Calculated results with some random noise added

Q: What does approximate HSE06 give for the first-neighbour pair formed by Ca on the Al sublattice and a single Si atom replacing Al in sapphire (Al2O3)?
A: The ε(0/-2) − E_V is 7.01 eV.

Task: estimate the approximate HSE06 result for a complex of Pt substituting for Si and S occupying one Si site at nearest-neighbour separation in diamond cubic Si (Fd-3m).
Answer: transition level above valence band (0/-2) 1.3 eV